Rb6MoS5F8 (No. 1); ML-r²SCAN+rVV10 shifted to the HSE06 gap; optical absorption coefficient for vertical transitions at a wavelength of 589 nm: 0.0 per μm
Ti3MnRhAu3 (No. 147); ML-DFT (r2SCAN); Young modulus: 131 GPa